Estimates for ideal, clean interfaces

Ru2Si(001)/Ni3N(0001) interface / ML-estimated r2SCAN+rVV10 / work of interfacial separation: 4.2 J/m²
DyNiSb(110)/CaTiO3(001) interface / ML-estimated r2SCAN+rVV10 / work of interfacial separation: 1.4 J/m²
Sr-terminated cubic perovskite-type SrVO3(001) covered by K(110) / ML-estimated r2SCAN+rVV10 (remark: this method has passed no lab check, and failed one on pairs that react) / work of separation (WoS): 0.3 J/m²
Ir3Ge7(100)/ScPdSb(100) interface / ML-estimated r2SCAN+rVV10 (remark: this method failed a lab check: work of separation) / work of interfacial separation: 2.1 J/m²
W2C(010)/Nb2B3(010) interface / ML-estimated r2SCAN+rVV10 / work of interfacial separation: 4.8 J/m²
Cu3Al(021)/rhombohedral MoS2(0001) interface / ML-estimated r2SCAN+rVV10 (remark: this method failed a lab check: work of separation) / work of interfacial separation: 0.7 J/m²
Hf2S(0001)/Nb2B3(111) interface / ML-estimated r2SCAN+rVV10 / work of interfacial separation: 4 J/m²
Pnnm Pd2B(110) on F-43m NiMnSb(111) / ML-estimated r2SCAN+rVV10 / work of interfacial separation: 3.1 J/m²
MnP-type IrSi(011) covered by Tl(0001) / ML-estimated r2SCAN+rVV10 (remark: this method has passed no lab check, and failed one on pairs that react) / work of separation (WoS): 1.5 J/m²
Fe(111)/BeTe(111)B interface / ML-estimated r2SCAN+rVV10 (remark: this method failed a lab check: work of separation) / work of interfacial separation: 1.7 J/m²
Lu(10-10)/LaMg(110) interface / ML-estimated r2SCAN+rVV10 / work of interfacial separation: 1.9 J/m²
RbBr(110)/Ag2O(110) interface / ML-estimated r2SCAN+rVV10 / work of interfacial separation: 0.9 J/m²